ZnMn2Be2 (No. 139) was studied in ML-DFT (r2SCAN), where its formation enthalpy equals -0.06 eV atom⁻¹. the Ge/Sc0.8Zr0.2O1.7 interface was studied in ML-r²SCAN with hybrid band edges (remark: a learned potential made the glass; this method failed a lab check), where its conduction band discontinuity (Sc0.8Zr0.2O1.7 minus Ge) equals 2.55 eV.